Estimates, from a fitted model

Table. ML-estimated melting point [K].
potassium calcium trifluoride (KCaF3), 1409
AsPb, 823
Os2O7, 430
Nb5Zn7InFe6, 1365
MgAs2, 1026
Mg3Hg2Se3S, 1253
Er1.8Eu0.2S3, 1863
K3Rb4TbZr2Br18, 850